amorphous Zr$_{0.6}$Ti$_{0.29}$Al$_{0.11}$O$_{1.95}$ by ML-r2SCAN+rVV10 (remark: a learned potential made the glass) => volumetric mass density 4.88 g/cm^3
amorphous Zr$_{0.55}$Ti$_{0.23}$La$_{0.22}$O$_{1.89}$ by ML-r2SCAN+rVV10 (remark: a learned potential made the glass) => volumetric mass density 5.38 g/cm^3
amorphous Sn50Ga31Se19 oxide by ML-r2SCAN+rVV10 (remark: a learned potential made the glass) => volumetric mass density 5.80 g/cm^3
amorphous hafnium lanthanum silicon oxynitride (La/(Hf+La+Si) = 0.42, Si/(Hf+La+Si) = 0.15, N/(N+O) = 0.51) by ML-r2SCAN+rVV10 (remark: a learned potential made the glass) => volumetric mass density 7.37 g/cm^3
amorphous Sn$_{0.37}$Zn$_{0.33}$In$_{0.23}$Ga$_{0.07}$O$_{1.52}$ by ML-r2SCAN+rVV10 (remark: a learned potential made the glass) => volumetric mass density 6.36 g/cm^3
amorphous Ge$_{0.48}$Sb$_{0.46}$As$_{0.06}$ by ML-r2SCAN+rVV10 (remark: a learned potential made the glass) => volumetric mass density 5.72 g/cm^3
amorphous Ga$_{0.92}$Mg$_{0.08}$O$_{1.46}$ by ML-r2SCAN+rVV10 (remark: a learned potential made the glass) => volumetric mass density 5.09 g/cm^3
amorphous Ga$_{0.6}$Zn$_{0.31}$Ge$_{0.09}$O$_{1.39}$ by ML-r2SCAN+rVV10 (remark: a learned potential made the glass) => volumetric mass density 5.19 g/cm^3
amorphous Ba$_{0.68}$Al$_{0.32}$O$_{1.16}$ by ML-r2SCAN+rVV10 (remark: a learned potential made the glass) => volumetric mass density 4.98 g/cm^3
amorphous In77Sc14Mo9 oxynitride with 30% N by ML-r2SCAN+rVV10 (remark: a learned potential made the glass) => volumetric mass density 6.42 g/cm^3
amorphous Ni93Nb7 oxide by ML-r2SCAN+rVV10 (remark: a learned potential made the glass) => volumetric mass density 5.72 g/cm^3
amorphous Si51Lu42Al7 oxide by ML-r2SCAN+rVV10 (remark: a learned potential made the glass) => volumetric mass density 5.27 g/cm^3
amorphous Se$_{0.82}$Sn$_{0.18}$ by ML-r2SCAN+rVV10 (remark: a learned potential made the glass) => volumetric mass density 4.58 g/cm^3
amorphous Fe$_{0.84}$Si$_{0.09}$W$_{0.07}$ by ML-DFT-r2SCAN (remark: a learned potential made the glass) => volumetric mass density 8.47 g/cm^3
amorphous Si85B8N7 oxide by ML-r2SCAN+rVV10 (remark: a learned potential made the glass) => volumetric mass density 2.26 g/cm^3
amorphous Fe$_{0.34}$Ni$_{0.3}$Si$_{0.22}$B$_{0.14}$ by ML-DFT-r2SCAN (remark: a learned potential made the glass) => volumetric mass density 6.95 g/cm^3
amorphous Ge$_{0.82}$Sb$_{0.12}$As$_{0.06}$ by ML-r2SCAN+rVV10 (remark: a learned potential made the glass) => volumetric mass density 5.45 g/cm^3
amorphous Ti$_{0.8}$Si$_{0.11}$B$_{0.09}$O$_{1.96}$ by ML-r2SCAN+rVV10 (remark: a learned potential made the glass) => volumetric mass density 3.55 g/cm^3
amorphous Mg23Te67Se10 by ML-r2SCAN+rVV10 (remark: a learned potential made the glass) => volumetric mass density 5.10 g/cm^3
amorphous zirconium strontium oxynitride (Sr/(Zr+Sr) = 0.22, N/(N+O) = 0.08) by ML-r2SCAN+rVV10 (remark: a learned potential made the glass) => volumetric mass density 5.17 g/cm^3
amorphous Si$_{0.7}$Al$_{0.17}$Ti$_{0.13}$O$_{1.92}$ by ML-r2SCAN+rVV10 (remark: a learned potential made the glass) => volumetric mass density 2.43 g/cm^3
amorphous Fe$_{0.51}$W$_{0.37}$Ti$_{0.08}$Co$_{0.04}$ by ML-DFT-r2SCAN (remark: a learned potential made the glass) => volumetric mass density 12.58 g/cm^3
amorphous In$_{0.73}$Ga$_{0.15}$Hf$_{0.12}$O$_{1.56}$ by ML-r2SCAN+rVV10 (remark: a learned potential made the glass) => volumetric mass density 7.02 g/cm^3
amorphous Zr$_{0.51}$B$_{0.37}$Hf$_{0.12}$ by ML-DFT-r2SCAN (remark: a learned potential made the glass) => volumetric mass density 7.21 g/cm^3